# Estimates from a network trained on simulations (not calculations)

* NaInSe$_{2}$(1 1 0) slab [I4/mcm]: ML-DFT-r2SCAN VBM depth below vacuum 4.51 eV
* K$_{2}$Ca$_{11}$Tl$_{4}$S$_{14}$(0001) slab [P-3m1]: ML-r2SCAN+rVV10 VBM depth below vacuum 4.21 eV
* ZnIn$_{4}$BRhO$_{10}$(1 1 0) slab [Imm2]: ML-DFT-r2SCAN VBM depth below vacuum 5.19 eV
* Sr$_{2}$InPN$_{4}$(1 0 1) slab [I-4]: ML-DFT-r2SCAN VBM depth below vacuum 2.71 eV